According to ML-r²SCAN, ZrCu5 on AlGaN2(0001) has a specific interface energy γi of 0.65 J m⁻².